{"compound": "Sr6CaMn4O13", "space_group": "P21", "method": "ML-r2SCAN+U", "remark": "without LO-TO splitting", "highest zone-center phonon frequency [cm⁻¹]": 683}
{"compound": "La-doped Mo at 800 K", "method": "ML-DFT-r2SCAN", "free energy of segregation to grain boundaries [eV]": -2.14}
{"compound": "a-ZnO-In2O3-HfO2-Ga2O3 (18.7 mol% In2O3, 6 mol% HfO2 and 1.8 mol% Ga2O3, balance ZnO)", "method": "ML-r2SCAN+rVV10", "remark": "a learned potential made the glass", "density [g/cm³]": 6.34}
{"compound": "Ba2ZrS4(001) (I4/mmm)/BaTiO3(100) (P4mm) heterojunction, coincidence cell 2", "method": "ML-r2SCAN+rVV10 with HSE06 band edges", "valence offset (film less substrate) [eV]": 1.64}
{"compound": "a-Ta0.44Si0.43La0.09Mg0.04O1.07N0.71", "method": "ML-DFT-r2SCAN", "remark": "a learned potential made the glass", "formation energy [eV/atom]": -2.18}
{"compound": "InGa2Te3", "space_group": "C2/m", "system": "fluorine incorporated on the tellurium sublattice", "method": "ML-DFT-HSE06", "remark": "further charges may be stable", "transition level above valence band (+1/0) [eV]": 0.70}
{"compound": "Ca3InF9", "space_group": "Pnma", "system": "indium self-interstitial", "method": "ML-r2SCAN with HSE06 band edges", "remark": "further charges may be stable", "transition level above valence band (0/-1) [eV]": 6.60}
{"compound": "ZnGeO3(0001) (R-3)/AlInN2(010) (Pmc21) [wurtzite (10-10)] heterojunction", "method": "ML-r2SCAN+rVV10 with HSE06 band edges", "valence offset (film less substrate) [eV]": -1.85}
{"compound": "YNbO4", "space_group": "P21/c", "method": "ML-DFT-r2SCAN", "mean electron effective mass [electron masses]": 1.37}
{"compound": "a-In2O3-GeO2-BaO (26 mol% GeO2 and 21.4 mol% BaO, balance In2O3)", "method": "ML-r2SCAN+rVV10", "remark": "a learned potential made the glass", "formation energy [eV/atom]": -1.94}
{"compound": "β-Al0.25In0.5Ga1.25O3–β-Al0.5In0.5GaO3 heterointerface on β-AlGaO3(001)", "method": "an ML model of a dielectric-dependent hybrid + SOC", "remark": "this method failed a lab check", "hole barrier from the first layer into the second [eV]": -0.04}
{"compound": "Ba2Ni2O5", "space_group": "Pbam", "method": "ML-r2SCAN+U", "hole mass [m_e]": 3.5}
{"compound": "ScMgPS(01-13) surface", "space_group": "P3m1", "method": "ML-r2SCAN+rVV10", "surface energy [J/m²]": 0.94}
{"compound": "Os(0001) on MgAl2O4(001) (spinel structure)", "method": "ML-r2SCAN+rVV10", "remark": "this method failed a lab check", "work of separation [J/m²]": 0.87}
{"compound": "AlN(11-20) (P63mc) contacted by LaPd3(111) (Pm-3m)", "method": "ML-r2SCAN+rVV10 with HSE06 band edges", "remark": "this method failed a lab check", "electron barrier [eV]": 3.03}
{"compound": "C11H12N6O3", "space_group": "Cc", "method": "ML-DFT-r2SCAN", "electronic permittivity": 2.94}